Calculated results with some random noise added

compound  space group  case  method  remark  result
zinc-blende CdTe  F-43m  In_Cd–As_Te pair  approximate hybrid DFT (HSE06)  the host may rearrange around As_Te(+1)  pair binding energy for EF at the VBM (energy cost of separating the pair) 0.14 eV
β-Ga2O3  C2/m  Fe_Ga–Be_Ga pair  approximate hybrid DFT (HSE06)  -  charge-state transition level (+1/0) referenced to the VBM 0.73 eV
cubic In2O3  -  H_i–Al_In pair  approximate hybrid DFT (HSE06)  -  pair binding energy for neutral pair from neutral constituents (energy cost of separating the pair) 0.71 eV
wurtzite AlN  -  Si_Al–Si_Al pair  approximate hybrid DFT (HSE06)  -  pair binding energy for neutral pair from neutral constituents (energy cost of separating the pair) 1.23 eV
cubic Y2O3  -  Ge_Y–Al_Y pair  approximate hybrid DFT (HSE06)  -  charge-state transition level (+1/−1) referenced to the VBM 3.57 eV
monoclinic HfO2  P21/c  Ca on Hf's site next to Ta on Hf's site  approximate hybrid DFT (HSE06)  -  pair binding energy for Ca_Hf⁻² + Ta_Hf⁺¹ ⇌ (Ca_Hf-Ta_Hf)⁻¹ (energy cost of separating the pair) 0.7 eV
tungstenite (WS2)  P6_3/mmc  Vac_W–Mo_W pair  approximate hybrid DFT (HSE06)  -  pair binding energy for neutral pair from neutral constituents (energy cost of separating the pair) 0.47 eV
rock-salt MgO  -  Vac_Mg–N_O pair  approximate hybrid DFT (HSE06)  N_O–v_Mg can rearrange into a lower defect  pair binding energy for neutral pair from neutral constituents (energy cost of separating the pair) 1.95 eV
zinc-blende SiGe  F-43m  vacancy of Ge next to interstitial O, an ordered alloy  approximate hybrid DFT (HSE06)  the host may rearrange around v_Ge–O_i(-1); v_Ge–O_i can rearrange into a lower defect  charge-state transition level (0/−1) referenced to the VBM 0.65 eV
wurtzite GaN  P63mc  In on Ga's site next to Sc on Ga's site  approximate hybrid DFT (HSE06)  -  pair binding energy for neutral pair from neutral constituents (energy cost of separating the pair) -0.11 eV
4H-SiC  P63mc  Ti on Si's site next to a vacancy of C  approximate hybrid DFT (HSE06)  -  charge-state transition level (−1/−2) referenced to the VBM 2.09 eV
monoclinic HfZrO4  Pc  W_Hf–Sr_Hf pair, alloy in an ordered configuration  approximate hybrid DFT (HSE06)  -  charge-state transition level (0/−1) referenced to the VBM 3.26 eV
cubic Y3Al5O12  Ia-3d  Au_i migration, garnet, q = -1  approximate DFT (r2SCAN)  r2SCAN's barrier changed by +0.37 eV from the smaller supercell to the larger, so it may not be converged in the cell's size; In r2SCAN a form with the displaced host atom further from the guest, or the host further rearranged, lies up to 0.9 eV below the lowest compact form  energy barrier for three-dimensional migration 0.72 eV
diamond-cubic Ge  -  O_i–B_Ge pair  approximate hybrid DFT (HSE06)  -  pair binding energy for B_Ge⁻¹ + O_i⁰ ⇌ (B_Ge-O_i)⁻¹ (energy cost of separating the pair) 0.59 eV
monoclinic ZrO2  P2_1/c  Ru_i migration, monoclinic, q = +4, unpaired electrons: 2  approximate DFT (r2SCAN)  -  [1 0 1] migration barrier 3.05 eV
diamond (C)  -  Mg_C–Be_C pair  approximate hybrid DFT (HSE06)  -  pair binding energy for neutral pair from neutral constituents (energy cost of separating the pair) 6.65 eV